crystal; theory; electron barrier [eV]
Pt(001)/SnO(001) stack; ML-r2SCAN+rVV10 with HSE06 band edges; 0.04
Fe(110) on KCl(110) (rock salt structure); ML-r2SCAN+rVV10 with HSE06 band edges; 2.16
Pb(111)/Ca-terminated CaTiO₃(010) stack; ML-r2SCAN+rVV10 with HSE06 band edges; 1.22
AgMg(110)/corundum-structured Al₂O₃(112̄0) stack; ML-r2SCAN+rVV10 with HSE06 band edges; 2.78
Ni(001)/LaAlO₃(112̄0) stack; ML-r2SCAN+rVV10 with HSE06 band edges; 1.64
Cu₃Au(111)/Ca-terminated CaSnO₃(010) stack; ML-r2SCAN+rVV10 with HSE06 band edges; 0.89
V(110)/LiAlO₂(100) stack; ML-r2SCAN+rVV10 with HSE06 band edges; 1.95
Sn(100)/YAlO₃(100) stack; ML-r2SCAN+rVV10 with HSE06 band edges; 3.18
La(111)/Y₂SiO₅(001) stack; ML-r2SCAN+rVV10 with HSE06 band edges; 1.96
Re(0001)/α-cristobalite-structured SiO₂(111) stack; ML-r2SCAN+rVV10 with HSE06 band edges; 4.54
CuZn(110)/α-silicon nitride-structured Si₃N₄(0001) stack; ML-r2SCAN+rVV10 with HSE06 band edges; 3.96
Ni(111)/ScPO₄(100) stack; ML-r2SCAN+rVV10 with HSE06 band edges; 2.25
Ti(0001)/TiO2-terminated BaTiO₃(001) stack; ML-r2SCAN+rVV10 with HSE06 band edges; -0.11
CuAu(101) on GeO2(100) (rutile structure); ML-r2SCAN+rVV10 with HSE06 band edges; -0.24
RuAl(110) on Ga2O3(010) (β-gallia structure); ML-r2SCAN+rVV10 with HSE06 band edges; 0.81
Ag(001)/LaOBr(001) stack; ML-r2SCAN+rVV10 with HSE06 band edges; 1.18
Sn(100) on Zr-ended SrZrO3(101) (orthorhombic perovskite structure); ML-r2SCAN+rVV10 with HSE06 band edges; 1.78
Ca(111)/LaScO₃(001) stack; ML-r2SCAN+rVV10 with HSE06 band edges; 1.29
TiN(001)/TeO₂(101) stack; ML-r2SCAN+rVV10 with HSE06 band edges; 1.33
Na(110) on Nb2O5(111) (B-type pentoxide structure); ML-r2SCAN+rVV10 with HSE06 band edges; 0.21
Ru(0001) on MgF2(101) (rutile structure); ML-r2SCAN+rVV10 with HSE06 band edges; 3.40
Pd(001)/LiTaO₃(101̄0) stack; ML-r2SCAN+rVV10 with HSE06 band edges; 2.06
TiAl(101)/ZnF₂(100) stack; ML-r2SCAN+rVV10 with HSE06 band edges; 1.12
Mo(110)/BaO-terminated BaTiO₃(001) stack; ML-r2SCAN+rVV10 with HSE06 band edges; 0.58